Estimates from a network trained on simulations for possibly hypothetical materials (not first-principles results):

Formula, Space group, Functional, Result
Ge2NbSn, #71, ML-DFT-r2SCAN, reflectivity at the dip wavelength 52.2 %
AgAlBr4 (silver aluminum bromide), #82, ML-r²SCAN+rVV10, me* (DOS) 0.34 mₑ